Surrogate-model predictions

| formula | functional | remark | ideal work of separation [J/m2] |
|---|---|---|---|
| P63/mmc Zr(0001)/R-3m Sr3V2O8(0001) stack | ML-predicted r²SCAN+rVV10 | this method failed a lab check: work of separation | 1.71 |
| I4/mcm Hf2Ge(211)/Pnnm Zr2Se(010) stack | ML-predicted r²SCAN+rVV10 | - | 3.06 |
| Fm-3m ThGe(100) on P4/mbm Ta3B2(111) | ML-predicted r²SCAN+rVV10 | - | 3.17 |
| Im-3m Mo(100) on I4/mcm RbN3(101) | ML-predicted r²SCAN+rVV10 | this method failed a lab check: work of separation | 0.74 |
| B-terminated NbB2(0001)–Sr(111) interface | ML-predicted r²SCAN+rVV10 | this method has passed no lab check, and failed one on pairs that react | 2.82 |
| Cmcm YGe3(010)/P4/nmm LaCuOS(102) stack | ML-predicted r²SCAN+rVV10 | this method failed a lab check: work of separation | 1.65 |
| P-3m1 BaMg2Bi2(0001)/R-3m Ge4As2Te7(0001) stack | ML-predicted r²SCAN+rVV10 | - | 0.46 |
| corundum-type Al2O3(01−12)–NiAl(110) interface | ML-predicted r²SCAN+rVV10 | this method failed a lab check: a work of adhesion's change between two substrates | 1.19 |
| P6/mmm LaZn5(10-10)/P-3m1 Er2O2Se(0001) stack | ML-predicted r²SCAN+rVV10 | this method failed a lab check: work of separation | 1.34 |
| Pm-3m NdCd(110)/Pm-3m NdZn(100) stack | ML-predicted r²SCAN+rVV10 | - | 2.22 |
| I4/mmm Gd2BiO2(101) on Fm-3m Al(110) | ML-predicted r²SCAN+rVV10 | - | 1.21 |
| F-43m InP(110)/I4/mcm BaTe2(101) stack | ML-predicted r²SCAN+rVV10 | - | 0.85 |
| Fm-3m Co2FeSi(110) on Pn-3m Ag2O(110) | ML-predicted r²SCAN+rVV10 | this method failed a lab check: work of separation | 2.06 |
| Pm-3m PdCu3(110)/R-3m RbLuO2(10-14) stack | ML-predicted r²SCAN+rVV10 | this method failed a lab check: work of separation | 1.2 |
| P63/mmc V2GaC(0001) on Pna21 ZnCl2(100) | ML-predicted r²SCAN+rVV10 | this method failed a lab check: work of separation | 2.05 |
| Mo2C(111)–Rh(111) interface | ML-predicted r²SCAN+rVV10 | this method has passed no lab check, and failed one on pairs that react | 4.14 |
| Fm-3m NbC(100) on Cmcm TaB(010) | ML-predicted r²SCAN+rVV10 | - | 6.18 |
| I4/mmm ZrAl3(001) on Pm-3m ScF3(100) | ML-predicted r²SCAN+rVV10 | this method failed a lab check: work of separation | 0.78 |
| Ir(001) on Bi2O3(−101) (bismite structure) | ML-predicted r²SCAN+rVV10 | this method failed a lab check: a work of adhesion's change between two substrates | 1.61 |
| P63mc MoN(10-10)/C2/m CoGe(001) stack | ML-predicted r²SCAN+rVV10 | - | 2.98 |
| I41md TaAs(001)/Cmcm ZrGe2(010) stack | ML-predicted r²SCAN+rVV10 | - | 4.59 |
| Pm-3m MgAg(111)/P63/mmc Zr(10-10) stack | ML-predicted r²SCAN+rVV10 | - | 2.54 |
| P6/mmm YB2(10-11)/Pnma MgB4(001) stack | ML-predicted r²SCAN+rVV10 | this method failed a lab check: work of separation | 2.5 |
| P63/mmc NbSe2(0001)/Pm-3m NbO(100) stack | ML-predicted r²SCAN+rVV10 | - | 2.33 |
| Im-3m Ta(110)/F-43m GaN(110) stack | ML-predicted r²SCAN+rVV10 | this method failed a lab check: work of separation | 3.87 |
| Pm-3m CoAl(110) on Pm-3n V3Si(110) | ML-predicted r²SCAN+rVV10 | - | 4.62 |
| Pm-3n Mo3Ge(110)/R-3c AlF3(11-20) stack | ML-predicted r²SCAN+rVV10 | this method failed a lab check: work of separation | 0.91 |
| I4/m Zr5Te4(110) on Fm-3m LiI(100) | ML-predicted r²SCAN+rVV10 | this method failed a lab check: work of separation | 0.42 |
| P6/mmm ThIr5(0001)/Immm CsS(010) stack | ML-predicted r²SCAN+rVV10 | this method failed a lab check: work of separation | 1.49 |
| R-3c Zr3O(10-11) on Pnma SrNbO3(010) | ML-predicted r²SCAN+rVV10 | - | 2.45 |
| Cmcm V2B3(010)/Fd-3m ZnGa2O4(100) stack | ML-predicted r²SCAN+rVV10 | this method failed a lab check: work of separation | 3.5 |
| WSi-terminated W5Si3(110)–Na(110) interface | ML-predicted r²SCAN+rVV10 | this method has passed no lab check, and failed one on pairs that react | 1.5 |